ML estimates for known or invented materials (not first-principles results):

Calculations on the Al₀.₁₂₅Ga₀.₈₇₅As₀.₈₇₅Sb₀.₁₂₅/In₀.₂₅Al₀.₃₇₅Ga₀.₃₇₅As heterojunction, coherently strained to (001)-oriented In₀.₅Al₀.₅As with ML-HSE06 + spin-orbit coupling (remark: this method failed a lab check) yield a conduction band discontinuity ΔEc (positive if higher in In₀.₂₅Al₀.₃₇₅Ga₀.₃₇₅As) of 0.13 eV.
With ML-HSE06 + spin-orbit coupling, we obtain for the Si₀.₆₂₅Ge₀.₃₇₅/Si₀.₉₃₇₅Ge₀.₀₆₂₅ heterojunction, coherently strained to (001)-oriented Si₀.₃₄₃₇₅Ge₀.₆₅₆₂₅ (remark: this method failed a lab check) a conduction band discontinuity ΔEc (positive if higher in Si₀.₉₃₇₅Ge₀.₀₆₂₅) of -0.28 eV.